LaCr2Nb2O11 (space group C2) was studied in ML-r²SCAN+U, where its hole effective mass m_h* equals 7 mₑ.
Within ML-r²SCAN+rVV10, trigonal Ta2C(10-10)/rhombohedral Sb2Te3(0001) (remark: this method failed a lab check) is found to have an interface separation energy of 2.7 J/m^2.
Si0.15625Ge0.78125Sn0.0625/GaAs grown on Ge(001) was studied in ML-HSE06 with spin–orbit coupling (remark: this method failed a lab check), where its valence band discontinuity ΔE_v (positive if higher in Si0.15625Ge0.78125Sn0.0625) equals 0.5 eV.
Within ML-r²SCAN, the AlP(001)–MoNi4 interface is found to have an interface energy per unit area of 0.6 J/m^2.